Surrogate-model predictions for materials that may not exist (not simulated directly):

Al₁₀InSiPt₁₂ (R3̄m) | ML-GGA-PBEsol | electronic DOS g(EF): 0.286 per eV per atom